Values estimated by a neural network for real and hypothetical materials.

ML-r²SCAN+rVV10 run on monolayer HfSe2 on Au(100) finished: rigid work of separation = 0.66 J/m2
ML-r2SCAN run on SrCa2(PO4)2 (R-3) (remark: without LO-TO splitting) finished: ω_max(Γ) = 1076 cm^-1